Machine-learning estimates for possibly hypothetical materials (not calculations).

Within ML-r²SCAN with hybrid band edges, a-Y0.7Si0.3O1.65 on a Si substrate (remark: a learned potential made the glass; this method failed a lab check) is found to have an electron injection barrier of 2.03 eV. a-Ta0.9B0.1O2.4 on a GaN substrate was studied in ML-r²SCAN with hybrid band edges (remark: a learned potential made the glass; this method failed a lab check), where its electron injection barrier equals 1.28 eV. Within ML-r²SCAN with hybrid band edges, a-Y0.7Be0.3O1.35 on a 3C-SiC substrate (remark: a learned potential made the glass; this method failed a lab check) is found to have an electron injection barrier of 3.01 eV. a-Al0.9Ba0.1O1.05N0.26 on a single-layer WSe2 substrate was studied in ML-r²SCAN with hybrid band edges (remark: a learned potential made the glass; this method failed a lab check), where its electron injection barrier equals 1.75 eV. Within ML-r²SCAN with hybrid band edges, amorphous La0.7Be0.3O1.35 on InGaAs2 (remark: a learned potential made the glass; this method failed a lab check) is found to have an electron injection barrier of 2.94 eV. amorphous Al0.7Zr0.3O1.2N0.3 on AlGaAs2 was studied in ML-r²SCAN with hybrid band edges (remark: a learned potential made the glass; this method failed a lab check), where its electron injection barrier equals 1.01 eV. Within ML-r²SCAN with hybrid band edges, a-Ga0.7La0.3O1.5 on a single-layer WSe2 substrate (remark: a learned potential made the glass; this method failed a lab check) is found to have an electron injection barrier of 0.90 eV. a-Ta0.6Dy0.4O2.1 on a single-layer MoS2 substrate was studied in ML-r²SCAN with hybrid band edges (remark: a learned potential made the glass; this method failed a lab check; 4f levels left out), where its electron injection barrier equals 1.98 eV. Within ML-r²SCAN with hybrid band edges, a-Si0.8Y0.2O1.9 on a 4H-SiC substrate (remark: a learned potential made the glass; this method failed a lab check) is found to have an electron injection barrier of 2.42 eV. a-Hf0.8Ga0.2O1.9 on an InAlAs2 substrate was studied in ML-r²SCAN with hybrid band edges (remark: a learned potential made the glass; this method failed a lab check), where its electron injection barrier equals 1.62 eV. Within ML-r²SCAN with hybrid band edges, a-Y0.6Tb0.4O1.5 on a Ge substrate (remark: a learned potential made the glass; this method failed a lab check; 4f levels left out) is found to have an electron injection barrier of 2.46 eV. Within ML-r²SCAN with hybrid band edges, amorphous BTmO3 on monolayer WSe2 (remark: a learned potential made the glass; this method failed a lab check; 4f levels left out) is found to have an electron injection barrier of 2.36 eV. a-Hf0.8Ho0.2O1.9 on a GaP substrate was studied in ML-r²SCAN with hybrid band edges (remark: a learned potential made the glass; this method failed a lab check; 4f levels left out), where its electron injection barrier equals 1.51 eV. amorphous Si0.8La0.2O1.16N0.5 on 4H-SiC was studied in ML-r²SCAN with hybrid band edges (remark: a learned potential made the glass; this method failed a lab check), where its electron injection barrier equals 2.10 eV. Within ML-r²SCAN with hybrid band edges, a-Si0.8Y0.2O1.9 on a Ga2AsP substrate (remark: a learned potential made the glass; this method failed a lab check) is found to have an electron injection barrier of 2.99 eV. Within ML-r²SCAN with hybrid band edges, amorphous Sn0.6Ta0.4O2.2 on monolayer WSe2 (remark: a learned potential made the glass; this method failed a lab check) is found to have an electron injection barrier of -0.80 eV.